Compound	Space group	System	Functional	Remark	Result
Ir3Mn	Pmm2	-	ML-r2SCAN meta-GGA	-	ε2 at 633 nm 36.5
PdSrO3	Cmcm	-	ML-r2SCAN meta-GGA	-	estimated Eg^dir 1.02 eV
CsTaO3	P21/c	-	ML-r2SCAN shifted to the HSE06 gap	-	birefringence at 589 nm 0.061
GaYb2AsS6	C2/m	-	ML-r2SCAN meta-GGA	-	net spin moment 0.000 Bohr magnetons per atom
Ti2AuN	P63/mmc	-	ML-r2SCAN meta-GGA	-	imaginary dielectric function ε2 (interband only) at 0.5 eV 60
Zn2Cs2O3	C2/m	-	ML-DD-r2SCANH with spin-orbit coupling	-	energy by which the lowest direct gap exceeds the band gap with the DD-r2SCANH functional 0.013 eV
MgP2Se2S2	R-3m	-	ML-r2SCAN+rVV10	-	vibrational Helmholtz free energy at 600 K -120 meV/atom
Li3ReO2C4N4	P-1	-	ML-r2SCAN meta-GGA	-	ZPE 96 meV/atom
titanium nitride (001) coating on palladium monosilicide (011) (MnP type)	-	-	ML-r2SCAN+rVV10	this method failed a lab check	metal–substrate work of adhesion Wa (not exceeding 2σ_metal) 1.58 J/m2
Cu4LaGe2	Cmmm	-	ML-r2SCAN meta-GGA	-	reflectivity at 450 nm 49.6 %
GaAlSiSe	R3m	N-for-Se substitution (N_Se)	ML-r2SCAN+rVV10 with HSE06 band edges	further charges may be stable	acceptor level (0/-) below Ec 1.75 eV
GaCrTiC	Immm	-	ML-r2SCAN meta-GGA	-	root-mean-square Fermi velocity 2.76 ×10⁵ m/s
Rb2LiCrC6N6	Fm-3m	-	ML-r2SCAN meta-GGA	-	d ln M/d ln V 0.00
Ir7WTc4	P-3m1	-	ML-r2SCAN meta-GGA	-	resistivity–mean free path product (ρλ) 7.2 ×10⁻¹⁶ Ω m²
BaSrNiRh	P-6m2	-	ML-r2SCAN meta-GGA	-	visible light transmittance of a 10 nm film 33.3 %
TmAgSe2	P-421m	-	ML-r2SCAN+rVV10 and r2SCAN	-	ωLO,max 210 cm^-1